Surrogate-model predictions

ML-predicted HSE06 predicts that the Ba_Zr-Mg_Zr complex in monoclinic ZrO2 has a E_B (neutral) of 1.62 eV.

ML-estimated HSE06 predicts that the F_O-Be_i complex in monoclinic HfO2 (space group P21/c) has a binding energy (positive if they attract) (F_O(+1) + Be_i(-2) → F_O–Be_i(-1)) of 1.03 eV.

ML-predicted HSE06 predicts that the Li_Al substitutional defect next to C substituting for O in α-Al2O3 (remark: shallow levels aren't counted) has a transition level above valence band (-3/-4) of 5.56 eV.

ML-r2SCAN gives interstitial Al in the +1 charge state in cuprite Cu2O a diffusion barrier of 0.88 eV.